Within ML-r²SCAN, HfLaTaN4 (P2_1/m) is found to have a static dielectric constant κ of 27.4.